# Properties predicted by machine learning for materials that may not exist

ML-HSE06 run on amorphous Si91Al9 oxynitride with 33% N (remark: a learned potential made the glass) finished: predicted band gap including tail states = 4.79 eV
ML-HSE06 run on amorphous As8Ge5Ta6Te81 (remark: a learned potential made the glass) finished: predicted energy gap excluding band tails = 1.23 eV
ML-HSE06 run on amorphous Si0.58Al0.37Y0.05OxNy (N/(N+O) = 0.2) (remark: a learned potential made the glass) finished: predicted band gap including tail states = 4.73 eV
ML-r2SCAN run on amorphous Si59Sr41 oxide (remark: a learned potential made the glass) finished: predicted band gap including tail states = 4.29 eV
ML-HSE06 run on amorphous Si0.84Al0.09Y0.07O1.92 (remark: a learned potential made the glass) finished: predicted band gap including tail states = 6.09 eV
ML-HSE06 run on amorphous Si72Y25Al3 oxynitride with 26% N (remark: a learned potential made the glass) finished: predicted band gap including tail states = 4.68 eV
ML-HSE06 run on amorphous Si82Ti10Ta8 oxynitride with 40% N (remark: a learned potential made the glass) finished: predicted band gap including tail states = 3.08 eV
ML-HSE06 run on amorphous Ge33S19Te48 (remark: a learned potential made the glass) finished: predicted energy gap excluding band tails = 1.47 eV
ML-r2SCAN run on amorphous Al50Ta33La17 oxide (remark: a learned potential made the glass) finished: predicted band gap including tail states = 4.00 eV
ML-r²SCAN+D3 run on amorphous As53Se37Ga10 (remark: a learned potential made the glass) finished: predicted energy gap excluding band tails = 1.47 eV
ML-HSE06 run on amorphous Al0.91Mg0.09OxNy (N/(N+O) = 0.12) (remark: a learned potential made the glass) finished: predicted band gap including tail states = 4.25 eV
ML-HSE06 run on amorphous Si95Al5 oxynitride with 35% N (remark: a learned potential made the glass) finished: predicted band gap including tail states = 4.71 eV
ML-r2SCAN run on amorphous Si0.78Sr0.12Mg0.1OxNy (N/(N+O) = 0.14) (remark: a learned potential made the glass) finished: predicted band gap including tail states = 3.77 eV
ML-r²SCAN+D3 run on amorphous Ge22Se75Si3 (remark: a learned potential made the glass) finished: predicted energy gap excluding band tails = 1.80 eV
ML-HSE06 run on amorphous Te0.4Sc0.35Al0.14Ti0.11O1.755 (remark: a learned potential made the glass) finished: predicted band gap including tail states = 3.92 eV
ML-HSE06 run on amorphous Si0.56Mg0.37Ti0.07O1.63 (remark: a learned potential made the glass) finished: predicted band gap including tail states = 4.59 eV
ML-HSE06 run on amorphous Si0.7Ta0.17Mg0.13OxNy (N/(N+O) = 0.3) (remark: a learned potential made the glass) finished: predicted band gap including tail states = 3.63 eV
ML-HSE06 run on amorphous Ge9Sb19Se14Te58 (remark: a learned potential made the glass) finished: predicted energy gap excluding band tails = 1.31 eV
ML-r²SCAN+D3 run on amorphous As28S50Si22 (remark: a learned potential made the glass) finished: predicted energy gap excluding band tails = 2.29 eV
ML-HSE06 run on amorphous Cd50Si50 oxynitride with 28% N (remark: a learned potential made the glass) finished: predicted band gap including tail states = 3.18 eV
ML-HSE06 run on amorphous As43Te57 (remark: a learned potential made the glass) finished: predicted energy gap excluding band tails = 1.31 eV
ML-HSE06 run on amorphous Si0.71Ta0.26Y0.03O2.115 (remark: a learned potential made the glass) finished: predicted band gap including tail states = 5.27 eV
ML-r²SCAN+D3 run on amorphous Ge17S16Si16Te51 (remark: a learned potential made the glass) finished: predicted energy gap excluding band tails = 1.24 eV
ML-r²SCAN+D3 run on amorphous Sb20Ge22Si11Se47 (remark: a learned potential made the glass) finished: predicted energy gap excluding band tails = 1.40 eV